Estimates, from a fitted model

# ML-estimated electron affinity [electron volts]; ML-estimated bulk modulus [GPa]; ML-estimated formation enthalpy [eV/atom]; ML-estimated average volume per atom [Å³ per atom]; ML-estimated characteristic Debye temperature [K]
FeK₂Si: 1.78 16.6 -0.05 32 194
Ca₃AlAs₃: 2.45 51 -1.17 25 317
SnP₂H₅CBr₃: 3.54 10.7 -0.32 19.2 159
GeO₀.₃S₁.₇: 4.10 23.4 -0.63 23 260
Ga0.12Sb1.88Se3: 4.37 31.2 -0.28 27 177
CGeH₅I₃Sb₂: 4.03 11.5 -0.08 24 140
Pt₀.₂₄₂₅Co₀.₇₂₇₅S₂: 4.80 101 -0.51 15.3 410
NdSi₆₆: 4.07 93 -0.03 20 573
H₆GeCNI₃: 3.76 10.7 -0.28 19.2 156
FeAg2SiSe4: 4.50 54 -0.37 24 194
RuRh₃I₁₂: 4.85 17.0 -0.31 34 124
Y₂RhCl₉: 4.48 15.9 -2.00 27 190
germanium(II) oxide: 3.72 39.6 -1.41 15.0 380
Ba2YInO5: 1.75 98 -2.95 17.4 338
Ag₂FeGeTe₄: 4.78 41.0 -0.11 29 163